ML-r²SCAN+rVV10 gives the Al(111)–monolayer BiOBr interface a unrelaxed work of separation of 0.29 J/m².
ML-r2SCAN predicts that SrCaLa₂Rh [No. 123] has a plasma frequency of 2.66 eV.
ML-r²SCAN+rVV10 predicts that the cubic Mo₃Ge(100)/trigonal Ag₂BaS₂(101̄1) interface (remark: this method failed a lab check) has a work of separation of 1.69 J/m².
ML-r²SCAN+rVV10 predicts that Ba7Ca7CuBi7I10 [R3m] has a bulk modulus of 24.8 GPa.
ML-HSE06 predicts that Ce on the Mg site in Li₅MgZnAs₃ [No. 156] (remark: further charges may be stable) has a transition level above valence band (0/-1) of 1.56 eV.
an ML model of a learned potential predicts that amorphous Sc64As26Y10 oxide has a density of 4.06 g/cm³.
ML-r²SCAN+rVV10 gives the interface between Sr(001) and NaTaO₃(001) (remark: this method failed a lab check) a work of separation of 1.29 J/m².
ML-r²SCAN+rVV10 with HSE06 band edges predicts that Im-3 IrP3(100) on Fd-3m C(111) has a valence offset (film less substrate) of 1.99 eV.